Values estimated by a neural network for real and hypothetical materials:

the Cu(Ca) alloy at 450 K was studied in ML-DFT-r2SCAN, where its grain-boundary segregation free energy ΔG_seg equals -1.41 eV.
the Ni(Zn) alloy at 900 K was studied in ML-DFT-r2SCAN, where its grain-boundary segregation free energy ΔG_seg equals -0.17 eV.
Within ML-DFT-r2SCAN, the Al(Pd) alloy at 750 K is found to have a grain-boundary segregation free energy ΔG_seg of -0.37 eV.
Within ML-DFT-r2SCAN, the Ru(K) alloy at 600 K is found to have a grain-boundary segregation free energy ΔG_seg of -1.73 eV.
Within ML-DFT-r2SCAN, hydrogen in hexagonal close-packed cobalt at 600 K is found to have a grain-boundary segregation free energy ΔG_seg of -0.17 eV.
the Mo(C) alloy at 550 K was studied in ML-DFT-r2SCAN, where its grain-boundary segregation free energy ΔG_seg equals -2.27 eV.
Within ML-DFT-r2SCAN, the Pd(P) alloy at 450 K is found to have a grain-boundary segregation free energy ΔG_seg of -1.34 eV.
Within ML-DFT-r2SCAN, the W(As) alloy at 400 K is found to have a grain-boundary segregation free energy ΔG_seg of -1.90 eV.
Within ML-DFT-r2SCAN, the W(B) alloy at 550 K is found to have a grain-boundary segregation free energy ΔG_seg of -3.41 eV.
Within ML-DFT-r2SCAN, Au in Pt at 700 K is found to have a grain-boundary segregation free energy ΔG_seg of -0.15 eV.
the Ir(Te) alloy at 750 K was studied in ML-DFT-r2SCAN, where its grain-boundary segregation free energy ΔG_seg equals -1.31 eV.
the Ir(Mn) alloy at 550 K was studied in ML-DFT-r2SCAN, where its grain-boundary segregation free energy ΔG_seg equals -0.16 eV.
the Al(Hf) alloy at 900 K was studied in ML-DFT-r2SCAN, where its grain-boundary segregation free energy ΔG_seg equals -0.32 eV.
Within ML-DFT-r2SCAN, the Cu(Re) alloy at 750 K is found to have a grain-boundary segregation free energy ΔG_seg of -0.26 eV.
the Ru(Zr) alloy at 900 K was studied in ML-DFT-r2SCAN, where its grain-boundary segregation free energy ΔG_seg equals -0.60 eV.
Within ML-DFT-r2SCAN, Ti in Co at 800 K is found to have a grain-boundary segregation free energy ΔG_seg of -0.35 eV.
Within ML-DFT-r2SCAN, the W(K) alloy at 600 K is found to have a grain-boundary segregation free energy ΔG_seg of -2.72 eV.
the Co(P) alloy at 900 K was studied in ML-DFT-r2SCAN, where its grain-boundary segregation free energy ΔG_seg equals -0.83 eV.
Al in Ir at 400 K was studied in ML-DFT-r2SCAN, where its grain-boundary segregation free energy ΔG_seg equals -0.28 eV.
Within ML-DFT-r2SCAN, the Al(C) alloy at 500 K is found to have a grain-boundary segregation free energy ΔG_seg of -0.49 eV.
Within ML-DFT-r2SCAN, Pd in Al at 400 K is found to have a grain-boundary segregation free energy ΔG_seg of -0.40 eV.
the Ir(Ru) alloy at 500 K was studied in ML-DFT-r2SCAN, where its grain-boundary segregation free energy ΔG_seg equals -0.08 eV.
the Cu(Fe) alloy at 700 K was studied in ML-DFT-r2SCAN, where its grain-boundary segregation free energy ΔG_seg equals -0.14 eV.
Within ML-DFT-r2SCAN, the Ru(K) alloy at 700 K is found to have a grain-boundary segregation free energy ΔG_seg of -1.71 eV.